BaPbGeO4 in P2_12_12_1, No. 19; ML-r²SCAN; low-frequency dielectric constant 16
Ca2ScVO6 in C2/m, No. 12; ML-r²SCAN; low-frequency dielectric constant 94
Zn2TeS in P3m1; ML-r2SCAN and r2SCAN+rVV10; low-frequency dielectric constant 10
CaMg4Zn2In2SnP8 in I-42m, No. 121; ML-r²SCAN; low-frequency dielectric constant 13
Sc2U4O15 in P21; ML-r²SCAN; low-frequency dielectric constant 19
Sr8LiGe3Br23 in Fmmm; ML-r2SCAN and r2SCAN+rVV10; low-frequency dielectric constant 13
ordered Ca1.5Sr0.5MgTeO6 in R3m, No. 160; ML-r²SCAN; low-frequency dielectric constant 16
Sn4TeO3 in Pm, No. 6; ML-r2SCAN and r2SCAN+rVV10; low-frequency dielectric constant 26